Compound; Space group; Functional; Remark; Maximum zone-center phonon frequency (no LO-TO splitting) [cm^-1]
BaMn4As3P3; R-3m, rhombohedral; ML-r2SCAN; without LO-TO splitting; 363